Machine-learning estimates, not calculations

When the complex formed by a substitutional palladium atom and a substitutional tellurium atom in Si-I is calculated with ML-HSE06 hybrid DFT, the Eb for neutral pair from neutral constituents (energy released on pairing) is 1.65 eV.
We ran estimated HSE06 hybrid DFT on the complex formed by a lanthanum dopant on a hafnium site and a molybdenum dopant on a hafnium site in ferroelectric orthorhombic HfO2 and found that its Eb for (La_Hf–Mo_Hf)[-1] from La_Hf[-1] + Mo_Hf[0] (energy released on pairing) is 0.13 eV.
We ran ML-r2SCAN meta-GGA on Ga migration by the vacancy mechanism in BeO (P63mc) (wurtzite, on Be's site, paired with a vacancy of Be, charge -1) and found that its migration barrier is 2.02 eV.
When Si on O's site next to interstitial Na in HfZrO4 (Pc) (an ordered alloy) is calculated with ML-predicted HSE06 hybrid DFT (remark: shallow levels aren't counted), the (+7/+5) level relative to the valence band maximum is 2.18 eV.
When Zr on Si's site next to interstitial vanadium (V, which isn't a vacancy) in α-quartz SiO2 (P3221) is calculated with ML-HSE06 hybrid DFT, the Eb for (Zr_Si–vanadium_i)[+2] from Zr_Si[0] + vanadium_i[+2] (energy released on pairing) is 0.3 eV.
When the complex formed by a carbon dopant on a gallium site and a chromium interstitial in wurtzite GaN is calculated with ML-HSE06 hybrid DFT, the Eb for (C_Ga–Cr_i)[+2] from C_Ga[+1] + Cr_i[+1] (energy released on pairing) is 1.27 eV.
When the complex formed by a carbon dopant on an aluminum site and a tantalum dopant on an aluminum site in corundum (Al2O3) is calculated with ML-predicted HSE06 hybrid DFT (remark: shallow levels aren't counted), the (-4/-5) level relative to the valence band maximum is 7.91 eV.
We ran ML-estimated HSE06 hybrid DFT on the complex formed by a hafnium dopant on a zirconium site and a lithium dopant on a zirconium site in m-ZrO2 and found that its Eb for (Hf_Zr–Li_Zr)[0] from Hf_Zr[0] + Li_Zr[0] (energy released on pairing) is 0.03 eV.
When the complex formed by an iron dopant on a lanthanum site and a hafnium dopant on an aluminum site in rhombohedral perovskite AlLaO3 is calculated with surrogate HSE06 hybrid DFT, the Eb for (Fe_La–Hf_Al)[+1] from Fe_La[0] + Hf_Al[+1] (energy released on pairing) is 0.31 eV.
When the complex formed by a barium dopant on a tin site and a carbon interstitial in rutile SnO2 (P42/mnm) is calculated with ML-estimated HSE06 hybrid DFT (remark: shallow levels aren't counted), the (+2/0) level relative to the valence band maximum is 2.53 eV.
We ran surrogate HSE06 hybrid DFT on the complex formed by a fluorine dopant on a nitrogen site and an yttrium dopant on a boron site in cubic BN (F-43m) and found that its Eb for (F_N–Y_B)[+1] from F_N[+1] + Y_B[0] (energy released on pairing) is 2.06 eV.
When vacancy-mediated tellurium diffusion on the oxygen sublattice in β-Ga2O3 (+2 charge state) is calculated with ML-r2SCAN meta-GGA, the migration barrier is 2.57 eV.
We ran ML-estimated HSE06 hybrid DFT on the complex formed by a lanthanum dopant on a silicon site and a hydrogen interstitial in sinoite (Si2N2O) (remark: shallow levels aren't counted) and found that its (0/-2) level relative to the valence band maximum is 4.96 eV.
When Ga on As's site next to interstitial Cr in zinc-blende GaAs (F-43m) is calculated with ML-HSE06 hybrid DFT, the Eb for (Ga_As–Cr_i)[-1] from Ga_As[-2] + Cr_i[+1] (energy released on pairing) is 1.21 eV.
When the complex formed by a gallium dopant on a titanium site and a silicon dopant on an oxygen site in rutile TiO2 (P42/mnm) is calculated with ML-predicted HSE06 hybrid DFT (remark: shallow levels aren't counted), the (-1/-2) level's depth below the conduction band minimum is 0.55 eV.
When the complex formed by a substitutional bismuth atom and a substitutional zinc atom in cubic diamond (C) is calculated with ML-HSE06 hybrid DFT (remark: shallow levels aren't counted), the (+1/0) level relative to the valence band maximum is 2.4 eV.
We ran ML-r2SCAN meta-GGA on vacancy-mediated palladium diffusion on the nitrogen sublattice in rock salt TiN and found that its migration barrier is 4.13 eV.
When Sn on Hf's site next to Sn on Hf's site in HfSiO4 (I41/amd) is calculated with ML-predicted HSE06 hybrid DFT (remark: shallow levels aren't counted), the (0/-2) level's depth below the conduction band minimum is 2.11 eV.
When interstitial molybdenum (Mo_i) diffusion in zinc blende ZnTe (+4 charge state) is calculated with estimated r2SCAN meta-GGA, the migration barrier is 1.47 eV.
We ran surrogate HSE06 hybrid DFT on Bi on Ge's site next to interstitial Cr in diamond-cubic Ge (Fd-3m) (remark: shallow levels aren't counted) and found that its (+1/0) level relative to the valence band maximum is 0.74 eV.
When Se on N's site next to interstitial Cr in wurtzite AlN (P63mc) is calculated with ML-HSE06 hybrid DFT, the Eb for neutral pair from neutral constituents (energy released on pairing) is 1.01 eV.
We ran estimated HSE06 hybrid DFT on the complex formed by a chlorine dopant on an oxygen site and a lutetium dopant on a lanthanum site in hexagonal La2O3 (remark: shallow levels aren't counted) and found that its (+3/+1) level relative to the valence band maximum is 0.59 eV.
We ran ML-HSE06 hybrid DFT on the complex formed by a calcium dopant on a tungsten site and a phosphorus dopant on a selenium site in 2H-WSe2 (P63/mmc) (remark: shallow levels aren't counted) and found that its acceptor ionization energy (0/-1) is 0.35 eV.
We ran estimated HSE06 hybrid DFT on the complex formed by a chlorine dopant on an oxygen site and a carbon interstitial in bixbyite In2O3 (Ia-3) (remark: shallow levels aren't counted) and found that its (+3/+1) level relative to the valence band maximum is 2 eV.